ML estimates (not calculations).

ML-DFT (r2SCAN) gives the (001) surface of Nd2NiO4 in Cmce a scalar surface stress ½ Tr f (positive if tensile) of 1.0 N/m.
ML-DFT (r2SCAN) predicts that the (021) surface of TbTaO3 in Pmmm has a scalar surface stress ½ Tr f (positive if tensile) of 2.0 N/m.